Estimated by a model fitted to DFT

ML-HSE06 gives Fe occupying one Ti site in the first coordination shell of a single P atom replacing O in anatase TiO2 a binding energy of the -3 complex of 0.21 eV.
surrogate HSE06 gives a single Fe interstitial immediately neighbouring Y on the Sc sublattice in cubic Sc2O3 (remark: shallow levels aren't counted) a transition level above valence band (0/-2) of 5.51 eV.
ML-estimated HSE06 predicts that the O monovacancy next to the Na interstitial in monoclinic ZrO2 has a binding energy associated with v_O(-1) + Na_i(0) → v_O–Na_i(-1) of 1.07 eV.
ML-HSE06 predicts that a complex of silver substituting for gallium and an aluminum atom occupying a gallium site in zinc-blende GaP has a binding energy, neutral complex from neutral partners of 0.07 eV.